Formula & Symmetry & System & Theory & Remark & Result \\
\hline
CaCuGe2 & Cmcm & - & ML-r²SCAN & - & modulus of rigidity 34.9 GPa \\
Ga3Nb on amorphous SiO2 & - & - & ML-r²SCAN & a learned potential made the glass; this method failed a lab check & effective work function (EWF) 4.31 eV \\
monolayer MoSe2 on CuZn(110) & - & - & ML-r²SCAN+rVV10 & - & unrelaxed work of adhesion 0.67 J/m^2 \\
Al$_{2}$CoLu$_{9}$Nb$_{9}$O$_{48}$Ta$_{3}$ & P1 & - & ML-HSE & - & predicted energy gap 3.54 eV \\
SiAsTeSe glass (atomic ratio Si:As:Te:Se = 4:16:70:10) & - & - & ML-r²SCAN+D3 & a learned potential made the glass & form. energy 0.08 eV/atom \\
amorphous Ta72Zn19Al9 oxide & - & - & ML-r²SCAN+rVV10 & a learned potential made the glass & energy of formation from the elements -2.87 eV/atom \\
Be$_{4}$Hg$_{4}$S$_{7}$Te & C2/m & - & ML-r²SCAN & without LO-TO splitting & highest optical phonon frequency at Γ 590 cm-1 \\
Bi$_{3}$LaTe$_{6}$ & P2$_{1}$/m & point defect N$_{Te}$ & ML-r²SCAN+rVV10 with HSE06 band edges & further charges may be stable & E(0/−1) - E$_{VBM}$ 0.00 eV \\
BaB2O4 & Cc & (010) surface & ML-r²SCAN+rVV10 & - & E$_{vac}$ − E$_{VBM}$ 5.83 eV \\
AgInS$_{4}$Zr & Imma & point defect Ag$_{In}$ & ML-HSE & further charges may be stable & E(0/−1) - E$_{VBM}$ 0.27 eV \\
Ag$_{2}$Ga$_{2}$GeInPt & P4/mmm & - & ML-r²SCAN & - & bulk elastic modulus 91 GPa \\
AgLaNb$_{2}$ & Cmcm & - & ML-r²SCAN & - & modulus of rigidity 23.0 GPa \\
LiYS2 & R-3m & - & ML-r²SCAN & - & predicted energy gap 2.40 eV \\
cubic ScPd$_{3}$(100)/post-perovskite CaPtO$_{3}$(110) & - & - & ML-r²SCAN+rVV10 with HSE06 band edges & this method failed a lab check & n-SBH 1.91 eV \\
NaMg2ScO4 & R-3m & at 300 K & ML-r²SCAN & - & monoisotopic lattice thermal conductivity 16.2 W/(m·K) \\
C$_{14}$H$_{18}$Cl$_{4}$ & P2$_{1}$/c & - & ML-r²SCAN+rVV10 & - & hole effective mass m$_{h}$* 6.4 mₑ \\
hexagonal GaS(0001)/monoclinic Ba$_{2}$Bi$_{2}$O$_{5}$(100) heterojunction & - & - & ML-r²SCAN+rVV10 with HSE06 band edges & - & valence band discontinuity ΔE$_{v}$ (positive if higher in GaS) -0.33 eV \\
Cd$_{6}$Mo$_{3}$O$_{26}$Sr$_{2}$W$_{3}$ & P-3 & - & ML-r²SCAN & - & bulk elastic modulus 101 GPa \\
rhombohedral NaYS$_{2}$(10-14)/defect chalcopyrite ZnAl$_{2}$Se$_{4}$(001) heterojunction, lattice match 2 & - & - & ML-r²SCAN+rVV10 with HSE06 band edges & - & valence band discontinuity ΔE$_{v}$ (positive if higher in NaYS$_{2}$) -1.00 eV \\
amorphous Sn63Al24Zn13 oxide & - & - & ML-r²SCAN & a learned potential made the glass & static dielectric constant 13.4 \\
bct In(001) on cubic CaS(100) & - & - & ML-r²SCAN+rVV10 & this method failed a lab check & interface separation energy 0.50 J/m^2 \\
Cs$_{3}$P$_{4}$Pb$_{3}$Se$_{26}$V$_{3}$ & P2$_{1}$ & point defect v$_{Se}$ & ML-r²SCAN+rVV10 with HSE06 band edges & further charges may be stable & E(0/−1) - E$_{VBM}$ 1.53 eV \\
orthorhombic Ru$_{5}$Si$_{3}$(010) on orthorhombic Si$_{2}$N$_{2}$O(110) & - & - & ML-r²SCAN+rVV10 & this method failed a lab check & interface separation energy 2.23 J/m^2 \\
CaHfO3/SrSnO3 on SrTiO3(001) & - & - & an ML model of a dielectric-dependent hybrid + SOC & this method failed a lab check & conduction band discontinuity ΔE$_{c}$ (positive if higher in SrSnO$_{3}$) -2.47 eV \\